formula, symmetry, method, result
Au3PSe4, "P-3m1, #164", ML-DFT (r2SCAN), polaron mass for electrons 0.291 m_e
Y6OsI10, "P-1, #2", ML-r2SCAN+rVV10 shifted to the HSE06 gap, birefringence Δn at 589 nm 0.38
RbTl2AsO4, "Pmn2_1, #31", ML-r2SCAN+rVV10, me*[001] 0.47 m_e
KV3Sn2S8, "Imm2, #44", ML-DFT (r2SCAN), universal anisotropic index 1.33